Estimates for ideal, clean interfaces

Calculations on cubic Rb2PtCl6(100) covered by cubic V3Sb(100) with ML-estimated r²SCAN+rVV10 (remark: this method failed a lab check: work of separation) yield a work per unit area to separate the interface into two free surfaces of 1.39 J/m².